Machine-learning estimates, not calculations

Task: estimate the ML-estimated r2SCAN+rVV10 result for D022 NbGa3 (001) covered by kagome CoSn (0001).
Answer: work of separation 3.41 J m-2

Task: estimate the ML-estimated r2SCAN+rVV10 result for tetragonal SrAu2O4 (100) covered by cubic LaPb3 (111) (remark: this method failed a lab check: work of separation).
Answer: work of separation 2.55 J m-2